Machine-learning estimates for possibly hypothetical materials (not first-principles results).

Calculations on Ba2Ga5Al3 (Ibam) with ML-r²SCAN yield an ε_2^inter(0.75 eV) of 32.9.

Calculations on cubic LaB₆ (Pm-3m, no. 221) with ML-r²SCAN yield an ε_2^inter(0.75 eV) of 2.48.

With ML-r²SCAN, we obtain for Ca3TiP3IrRh3 (P4/nmm) an ε_2^inter(0.75 eV) of 21.7.

Calculations on Ca3La3Te2Se2S4 (Amm2) with ML-r²SCAN+rVV10 yield an ε_2^inter(0.75 eV) of 0.507.

With ML-r²SCAN, we obtain for LaAlTe2 (R-3m) an ε_2^inter(0.75 eV) of 2.55.

With ML-r²SCAN, we obtain for tetragonal ordered Ta₃.₇₅Nb₁.₂₅CuRuN₃ (P4/mmm, no. 123) an ε_2^inter(0.75 eV) of 52.

Calculations on hexagonal Hf₆NdTi₂ (P6/mmm, no. 191) with ML-r²SCAN yield an ε_2^inter(0.75 eV) of 48.2.

With ML-r²SCAN, we obtain for orthorhombic NbNiRuPt (Pmmm, no. 47) an ε_2^inter(0.75 eV) of 33.1.